Estimates for ideal, clean interfaces

| Crystal | Method | Remark | Work of separation [J/m²] |
|---|---|---|---|
| GdScO₃(001) [Pnma] covered by TiAl(001) [P4/mmm] | ML-estimated r²SCAN+rVV10 | this method failed a lab check: work of separation | 2.7 |
| TiSi(110) [Pnma] covered by FeNi(101) [P4/mmm] | ML-estimated r²SCAN+rVV10 | - | 3.3 |
| W₂B(101) [I4/mcm] covered by Ti(10-10) [P6₃/mmc] | ML-estimated r²SCAN+rVV10 | - | 5.6 |
| Pnma Ca2Sn(100) on Fm-3m SrSe(100) | ML-estimated r²SCAN+rVV10 | - | 0.7 |
| Pnma YScO3(001) on P63/m Si3N4(10-10) | ML-estimated r²SCAN+rVV10 | - | 2.5 |
| YVO₄(100) [I4₁/amd] covered by CaSO₄(100) [Cmcm] | ML-estimated r²SCAN+rVV10 | - | 1.2 |
| P4/mbm Mo3B2(110) on P42/mnm MgF2(100) | ML-estimated r²SCAN+rVV10 | this method failed a lab check: work of separation | 0.6 |
| Pd(001) on B-ended NbB2(0001) (aluminium diboride structure) | ML-estimated r²SCAN+rVV10 | this method has passed no lab check, and failed one on pairs that react | 4.3 |
| MgTa₂O₆(100) [P4₂/mnm] covered by ScB₂(10-11) [P6/mmm] | ML-estimated r²SCAN+rVV10 | this method failed a lab check: work of separation | 1.8 |
| I41md NbAs(001) on Pm-3m ScPt3(100) | ML-estimated r²SCAN+rVV10 | - | 4.4 |
| Fm-3m Ni(111) on I41/a CaZnF4(112) | ML-estimated r²SCAN+rVV10 | this method failed a lab check: work of separation | 0.9 |
| InP(111)B [F-43m] covered by KPrS₂(0001) [R-3m] | ML-estimated r²SCAN+rVV10 | - | 0.5 |
| GaSb(111)A [F-43m] covered by PtCoO₂(0001) [R-3m] | ML-estimated r²SCAN+rVV10 | this method failed a lab check: work of separation | 3.6 |
| W(111) [Im-3m] covered by Pt₃Ge₂(100) [Pnma] | ML-estimated r²SCAN+rVV10 | - | 4.6 |
| CuScS₂(11-20) [P3m1] covered by VN(100) [Fm-3m] | ML-estimated r²SCAN+rVV10 | this method failed a lab check: work of separation | 0.9 |
| I4/mcm CoSn2(101) on Pm-3m FeNi3(111) | ML-estimated r²SCAN+rVV10 | - | 2.8 |
| Pm-3m PrMg(100) on Fm-3m LuS(100) | ML-estimated r²SCAN+rVV10 | - | 1.8 |
| Pb(111) [Fm-3m] covered by CaAg(111) [Cmcm] | ML-estimated r²SCAN+rVV10 | - | 1.2 |
| CuAl(10-1) [C2/m] covered by HoHg(100) [Pm-3m] | ML-estimated r²SCAN+rVV10 | - | 3 |
| Nb₂AlC(0001) [P6₃/mmc] covered by ZrTe₅(010) [Cmcm] | ML-estimated r²SCAN+rVV10 | - | 2.1 |
| ThSe₂(101) [Pnma] covered by Ni(110) [Fm-3m] | ML-estimated r²SCAN+rVV10 | this method failed a lab check: work of separation | 2.3 |
| Nb(110) on C(0001) (graphite structure) | ML-estimated r²SCAN+rVV10 | this method failed its lab check | 1 |
| Ia-3 Sc2O3(100) on P42/mnm RuIn3(001) | ML-estimated r²SCAN+rVV10 | - | 1.6 |
| V₃Ge(110) [Pm-3n] covered by Hf₅Al₃N(10-10) [P6₃/mcm] | ML-estimated r²SCAN+rVV10 | - | 4.3 |